Estimates for ideal, clean interfaces

I4/m Nb5Te4(100) on I41/a CaWO4(112) was studied in estimated r2SCAN+rVV10 (remark: this method failed a lab check: work of separation), where its work of separation W_sep equals 0.37 J/m2.
Within estimated r2SCAN+rVV10, IrGe4(0001) on top of 4H SiC(0001)B (remark: this method failed a lab check: work of separation) is found to have a work of separation W_sep of 3.44 J/m2.